Predictions of a model fitted to DFT for real and hypothetical materials:

[ML-r2SCAN+rVV10] ZrPb3O5 (No. 51): CBM effective mass = 0.5 m₀
[ML-r2SCAN meta-GGA] PdZrMg2O6 (No. 12): high-frequency dielectric constant = 5.3
[an ML model of the study of a defect (r2SCAN+rVV10, against HSE06's band edges, with one trapped carrier's self-interaction removed)] ordered CdSe0.75S0.25 (No. 31), thulium atom occupying a cadmium lattice site (remark: further charges may be stable): mid-gap defect formation energy in the most favourable chemical-potential limit = 0.4 eV
[ML-r2SCAN meta-GGA] film of Ni2B on GaSb(110): interfacial energy σ = 1.0 J m⁻²
[ML-r2SCAN+U+rVV10] (10-1)-oriented Ni4CaSr3C8O24 surface (No. 2): surface energy = 0.7 J m⁻²
[ML-HSE06 hybrid DFT] (100)-oriented AlH2P3O10·2H2O surface (No. 13), from the bulk band edges: ionization energy = 9.2 eV
[ML-r2SCAN meta-GGA] Ta7Ga12 (Fmmm): rigidity modulus = 79 GPa
[ML-r2SCAN meta-GGA] TiSi2N4 (No. 62): CBM effective mass = 1.6 m₀
[ML-r2SCAN+rVV10 with HSE06 band edges] KErS2(10-14)/LiI(110) interface (remark: 4f levels left out): VBO (KErS2 − LiI) = 0.2 eV
[ML-r2SCAN+rVV10 with HSE06 band edges] CdAg2GeSe2S2 (No. 42), copper atom occupying a cadmium lattice site, growth conditions most conducive to defect formation (remark: further charges may be stable): energy of defect formation with the Fermi level at the gap centre = 0.3 eV
[ML-r2SCAN+rVV10 with HSE06 band edges] ordered Cd0.5Mg0.5Te (No. 8), tellurium antisite on the magnesium site (remark: further charges may be stable): charge-state transition level (0/−) referenced to the VBM = 1.6 eV
[ML-r2SCAN meta-GGA] MgZnAu2Sr (No. 119): estimated electronic band gap = 0.0 eV